Surrogate-model predictions for real and hypothetical materials (not calculations).

Compound & Symmetry & Functional & Bulk modulus [GPa] \\
\hline
Bi$_{8}$O$_{9}$ & R$\bar{3}$m & ML-r²SCAN+rVV10 & 55 \\
Ca$_{2}$NiSnN & P4/mmm & ML-r2SCAN & 73 \\